{"formula": "Mg7N2Zn", "sg": "I4/mmm", "xc": "ML-DFT-r2SCAN", "reflectance at 450 nm [%]": 55.1}
{"formula": "Ba3MnRh3Ge2", "sg": "P-62m, hexagonal", "xc": "ML-DFT-r2SCAN", "reflectance at 450 nm [%]": 46.4}